Machine-learning estimates, not calculations

B3 BeTe(100) covered by tetragonal Cu2CdGeSe4(001)
functional: surrogate r2SCAN+rVV10
work of separation: 0.9 J/m²

tetragonal InBi(001) covered by trigonal Ta2C(01-11)
functional: surrogate r2SCAN+rVV10
work of separation: 1.7 J/m²

hexagonal SrIn2P2(10-10) covered by orthorhombic CaAg(010)
functional: surrogate r2SCAN+rVV10
remark: this method failed a lab check: work of separation
work of separation: 1 J/m²

tetragonal TiGa3(112) covered by monoclinic TaSe3(001)
functional: surrogate r2SCAN+rVV10
work of separation: 1 J/m²

R32 Ni3Se2(11-20) on R-3m KSmS2(10-14)
functional: surrogate r2SCAN+rVV10
remark: this method failed a lab check: work of separation
work of separation: 1.3 J/m²

hexagonal Ti(0001) covered by cubic Pd13Te3(111)
functional: surrogate r2SCAN+rVV10
work of separation: 4.5 J/m²

Cmcm ScGe(001) on R-3m Bi3Se4(0001)
functional: surrogate r2SCAN+rVV10
work of separation: 1.2 J/m²

orthorhombic Ru5Si3(010) covered by hexagonal close-packed Os(10-11)
functional: surrogate r2SCAN+rVV10
work of separation: 5.3 J/m²

cubic FeSi(100) covered by hexagonal AuSn(10-11)
functional: surrogate r2SCAN+rVV10
remark: this method failed a lab check: work of separation
work of separation: 2.5 J/m²

hexagonal SrPd5(11-21) covered by hexagonal Pt2Si3(0001)
functional: surrogate r2SCAN+rVV10
work of separation: 3.4 J/m²

tetragonal HfH2(112) covered by hexagonal Ti(10-10)
functional: surrogate r2SCAN+rVV10
work of separation: 3.4 J/m²

tetragonal Cr5B3(101) covered by hexagonal Hf(10-11)
functional: surrogate r2SCAN+rVV10
work of separation: 5.3 J/m²